ML estimates for known or invented materials (not simulated directly).

We ran ML-r²SCAN on a GdB6 contact to 6H-SiC(0001) and found that its specific interfacial energy is 2.3 J/m2. We ran ML-r2SCAN with HSE06's shift on Ge–As–Te glass (35 at.% Ge, 35 at.% As and 30 at.% Te) (remark: a learned potential made the glass; this method failed a lab check) and found that its predicted Tauc bandgap Eg is 0.5 eV. When Zr4TeH4Se3I4 [P2_1/c] is calculated with ML-r2SCAN+rVV10, the conduction-band effective mass is 1.7 m₀. We ran ML-r2SCAN+rVV10 with HSE06 band edges on Be on B's site in BPS4 [I222] (remark: further charges may be stable) and found that its acceptor ionization energy (0/1-) is 0.9 eV. We ran ML-PBEsol on La7YPt8 [Fmm2] and found that its ρ(300 K) is 32 μΩ·cm. When Fm-3m Pb(100) on R-3m BaTiF6(01-12) is calculated with ML-r2SCAN+rVV10 (remark: this method failed a lab check), the work per unit area to separate the interface into two free surfaces is 0.3 J/m2. We ran ML-r2SCAN+rVV10 on Ba2Au2OSn [P-6m2] and found that its bulk modulus K is 59 GPa. We ran ML-r2SCANh on Na4CaZnSi2O8 [P2/m] and found that its predicted bandgap energy is 5.0 eV. We ran ML-r2SCAN+rVV10 on H13C23IBrN3O6 [P-1] and found that its conduction-band effective mass is 10 m₀. When Sr4Ru3In [Pmm2] is calculated with ML-r²SCAN, the elastic shear modulus is 19 GPa. We ran ML-r²SCAN on Sc2AgZn3 [Fmmm] and found that its predicted bandgap energy is 0.0 eV. We ran ML-r2SCAN+rVV10 on cubic LiCl(100) deposited on orthorhombic SrGd2O4(001) (remark: this method failed a lab check) and found that its work per unit area to separate the interface into two free surfaces is 0.7 J/m2.